* Mo3Re/amorphous HfSiO4 interface, interfacial oxygen 4.5 nm⁻²: ML-DFT (r2SCAN) (remark: a learned potential made the glass) unrelaxed work of separation 1.72 J/m²
* largely disordered BeTi/amorphous ZrO2 interface, interfacial oxygen 4.5 nm⁻²: ML-DFT (r2SCAN) (remark: a learned potential made the glass) unrelaxed work of separation 4.14 J/m²
* Ni3Fe/amorphous SiO2 interface: ML-DFT (r2SCAN) (remark: a learned potential made the glass) unrelaxed work of separation 0.91 J/m²
* CdIr/amorphous HfSiO4 interface: ML-DFT (r2SCAN) (remark: a learned potential made the glass) unrelaxed work of separation 0.54 J/m²
* largely disordered La3Ta/amorphous HfO2 interface: ML-DFT (r2SCAN) (remark: a learned potential made the glass) unrelaxed work of separation 3.59 J/m²
* Ru3Sr on amorphous SiO2: ML-DFT (r2SCAN) (remark: a learned potential made the glass) unrelaxed work of separation 1.84 J/m²
* AlGa/amorphous HfSiO4 interface: ML-DFT (r2SCAN) (remark: a learned potential made the glass) unrelaxed work of separation 0.95 J/m²
* Pt3Tl/amorphous HfSiO4 interface: ML-DFT (r2SCAN) (remark: a learned potential made the glass) unrelaxed work of separation 0.47 J/m²
* crystalline Al3Mo/amorphous ZrO2 interface, interfacial oxygen 4.5 nm⁻²: ML-DFT (r2SCAN) (remark: a learned potential made the glass) unrelaxed work of separation 2.68 J/m²
* largely disordered MoSr/amorphous HfSiO4 interface, interfacial oxygen 2 nm⁻²: ML-DFT (r2SCAN) (remark: a learned potential made the glass) unrelaxed work of separation 2.63 J/m²
* Fe3Ru on amorphous Al2O3: ML-DFT (r2SCAN) (remark: a learned potential made the glass) unrelaxed work of separation 1.80 J/m²
* crystalline MoPd/amorphous HfO2 interface: ML-DFT (r2SCAN) (remark: a learned potential made the glass) unrelaxed work of separation 2.23 J/m²
* crystalline Ta3HfN4 on amorphous SiO2: ML-DFT (r2SCAN) (remark: a learned potential made the glass) unrelaxed work of separation 0.54 J/m²
* crystalline Ta3HfN4 on amorphous HfO2: ML-DFT (r2SCAN) (remark: a learned potential made the glass) unrelaxed work of separation 1.23 J/m²
* InMn/amorphous Al2O3 interface, interfacial oxygen 2 nm⁻²: ML-DFT (r2SCAN) (remark: a learned potential made the glass) unrelaxed work of separation 1.18 J/m²
* Sb3Pd/amorphous Al2O3 interface, interfacial oxygen 2 nm⁻²: ML-DFT (r2SCAN) (remark: a learned potential made the glass) unrelaxed work of separation 1.14 J/m²
* Os3Sb on amorphous SiO2: ML-DFT (r2SCAN) (remark: a learned potential made the glass) unrelaxed work of separation 0.08 J/m²
* largely disordered Au3Al/amorphous Al2O3 interface, interfacial oxygen 7 nm⁻²: ML-DFT (r2SCAN) (remark: a learned potential made the glass) unrelaxed work of separation 3.83 J/m²
* Pt3Tc/amorphous SiO2 interface: ML-DFT (r2SCAN) (remark: a learned potential made the glass) unrelaxed work of separation 0.60 J/m²
* CaGa/amorphous HfO2 interface: ML-DFT (r2SCAN) (remark: a learned potential made the glass) unrelaxed work of separation 2.65 J/m²
* crystalline OsCr on amorphous Al2O3: ML-DFT (r2SCAN) (remark: a learned potential made the glass) unrelaxed work of separation 2.35 J/m²
* largely disordered ZnZr/amorphous ZrO2 interface, interfacial oxygen 7 nm⁻²: ML-DFT (r2SCAN) (remark: a learned potential made the glass) unrelaxed work of separation 3.81 J/m²
* Mo3Lu/amorphous HfSiO4 interface: ML-DFT (r2SCAN) (remark: a learned potential made the glass) unrelaxed work of separation 2.29 J/m²
* Pt3Mo on amorphous Al2O3: ML-DFT (r2SCAN) (remark: a learned potential made the glass) unrelaxed work of separation 1.58 J/m²
* Nb3Al/amorphous SiO2 interface: ML-DFT (r2SCAN) (remark: a learned potential made the glass) unrelaxed work of separation 1.45 J/m²
* crystalline W3TaCo4/amorphous Al2O3 interface: ML-DFT (r2SCAN) (remark: a learned potential made the glass) unrelaxed work of separation 2.52 J/m²
* largely disordered HfCa on amorphous ZrO2 with 7 O/nm² between them: ML-DFT (r2SCAN) (remark: a learned potential made the glass) unrelaxed work of separation 3.83 J/m²
* largely disordered Al3Pt/amorphous HfO2 interface: ML-DFT (r2SCAN) (remark: a learned potential made the glass) unrelaxed work of separation 2.45 J/m²
* Ni3Bi/amorphous HfSiO4 interface: ML-DFT (r2SCAN) (remark: a learned potential made the glass) unrelaxed work of separation 0.16 J/m²
* crystalline MoNi on amorphous ZrO2: ML-DFT (r2SCAN) (remark: a learned potential made the glass) unrelaxed work of separation 2.78 J/m²
* CrTl/amorphous SiO2 interface: ML-DFT (r2SCAN) (remark: a learned potential made the glass) unrelaxed work of separation 0.10 J/m²
* LaGa/amorphous ZrO2 interface: ML-DFT (r2SCAN) (remark: a learned potential made the glass) unrelaxed work of separation 3.30 J/m²